These calculated values have been blurred a little, so none is exact.

With approximate hybrid DFT (HSE06), the binding energy (positive if they attract) (between neutral defects) for Si-site Mg neighboring Si-site Mg in quartz (silicon(IV) oxide) (P3221) (remark: Mg_Si–Mg_Si can rearrange into a lower defect; the host may rearrange around Mg_Si(0)) is 4.28 eV.
The binding energy (positive if they attract) (between neutral defects) for B-site Mg neighboring B-site Be in h-boron nitride (remark: Be_B–Mg_B(0) has rearranged away from the named sites), according to approximate hybrid DFT (HSE06), is 1.57 eV.
[approximate hybrid DFT (HSE06)] The binding energy (positive if they attract) (between neutral defects) for O at a substitutional site neighboring Al at a substitutional site in cubic diamond (carbon) is 5.6 eV.
Turning to a sulfur divacancy in molybdenite (moly disulfide) (P63/mmc), the approximate hybrid DFT (HSE06) binding energy (positive if they attract) (between neutral defects) amounts to about -0.25 eV.
The approximate hybrid DFT (HSE06) functional places the binding energy (positive if they attract) (between neutral defects) for a native O interstitial neighboring Al-site Hf in sapphire (aluminum(III) oxide) at about 4.15 eV.
For Si on Ga's site next to Sn on Ga's site in wurtzite GaN (P63mc), we find the approximate hybrid DFT (HSE06) binding energy (positive if they attract) (between neutral defects) to be -0.58 eV.
Density functional theory with approximate hybrid DFT (HSE06) puts the binding energy (positive if they attract) (between neutral defects) for a H interstitial neighboring N-site S in zinc-blende boron nitride at 3.18 eV.
Question: For a native N interstitial neighboring Al-site B in wurtzite aluminium nitride, what is the binding energy (positive if they attract) (between neutral defects) in approximate hybrid DFT (HSE06)? Answer: 1.6 eV.
For a native N interstitial neighboring Al-site Si in wurtzite aluminium nitride, we find the approximate hybrid DFT (HSE06) binding energy (positive if they attract) (between neutral defects) to be 4.6 eV.
